Estimated by a model fitted to DFT

We ran estimated r2SCAN+rVV10 on TiSi(110) (Pnma) grown on MgGeO3(11-1) (C2/c) (remark: this method failed a lab check: work of separation) and found that its W_sep is 1.7 J/m2.

We ran estimated r2SCAN+rVV10 on Fddd TiSi2(001) on Pm-3m ScPd3(100) and found that its W_sep is 3.7 J/m2.

We ran estimated r2SCAN+rVV10 on AlB2(0001) (P6/mmm) grown on Ta2N(0001) (P-31m) and found that its W_sep is 7 J/m2.

We ran estimated r2SCAN+rVV10 on Ru(10-10) (P6_3/mmc) grown on RbNdS2(10-14) (R-3m) (remark: this method failed a lab check: work of separation) and found that its W_sep is 1.7 J/m2.